# Estimates from a network trained on simulations

With ML-r2SCAN+rVV10, we obtain for amorphous Ti51N31Bi18 oxide (remark: a learned potential made the glass) a ΔE$_f$ of -2.44 eV per atom. With ML-r2SCAN+rVV10, we obtain for amorphous Si95B5 oxynitride with 25% N (remark: a learned potential made the glass) a ΔE$_f$ of -2.37 eV per atom. Calculations on amorphous W79Ge21 with ML-DFT (r2SCAN) (remark: a learned potential made the glass) yield a ΔE$_f$ of 0.38 eV per atom. With ML-r2SCAN+rVV10, we obtain for amorphous Hf72Ta24Si4 oxide (remark: a learned potential made the glass) a ΔE$_f$ of -3.52 eV per atom. With ML-r2SCAN+rVV10, we obtain for a-SiHfZrO$_x$ (Si:Hf:Zr = 39:39:22) (remark: a learned potential made the glass) a ΔE$_f$ of -3.38 eV per atom. Calculations on amorphous Ga21As28Ta51 with ML-r2SCAN+rVV10 (remark: a learned potential made the glass) yield a ΔE$_f$ of -0.21 eV per atom. With ML-r2SCAN+rVV10, we obtain for a-Ge$_{0.42}$Te$_{0.4}$Se$_{0.18}$ (remark: a learned potential made the glass) a ΔE$_f$ of 0.00 eV per atom. With ML-r2SCAN+rVV10, we obtain for amorphous Al85Y15 oxynitride with 72% N (remark: a learned potential made the glass) a ΔE$_f$ of -1.92 eV per atom. Calculations on a-Sn$_{0.61}$Ba$_{0.39}$O$_{1.61}$ with ML-r2SCAN+rVV10 (remark: a learned potential made the glass) yield a ΔE$_f$ of -2.19 eV per atom. With ML-r2SCAN+rVV10, we obtain for a-Y$_{0.45}$Ti$_{0.35}$Zr$_{0.2}$O$_{1.78}$ (remark: a learned potential made the glass) a ΔE$_f$ of -3.67 eV per atom. With ML-r2SCAN+rVV10, we obtain for amorphous Si72Ge23Ti5 oxide (remark: a learned potential made the glass) a ΔE$_f$ of -2.70 eV per atom. With ML-r2SCAN+rVV10, we obtain for amorphous Al75Hf16Ti9 oxide (remark: a learned potential made the glass) a ΔE$_f$ of -3.32 eV per atom. Calculations on a-Si$_{0.56}$Al$_{0.35}$Ca$_{0.09}$O$_{1.74}$ with ML-r2SCAN+rVV10 (remark: a learned potential made the glass) yield a ΔE$_f$ of -3.08 eV per atom. With ML-r2SCAN+rVV10, we obtain for amorphous Fe65Bi35 oxide (remark: a learned potential made the glass) a ΔE$_f$ of -1.72 eV per atom. With ML-r2SCAN+rVV10, we obtain for a-Al$_{0.4}$Ba$_{0.27}$Zn$_{0.19}$Si$_{0.14}$O$_{1.34}$ (remark: a learned potential made the glass) a ΔE$_f$ of -2.96 eV per atom. Calculations on a-Sc$_{0.43}$Si$_{0.43}$N$_{0.1}$O$_{0.04}$ (ρ = 2.469 g/cm³) with ML-r2SCAN+rVV10 (remark: a learned potential made the glass) yield a ΔE$_f$ of -0.85 eV per atom.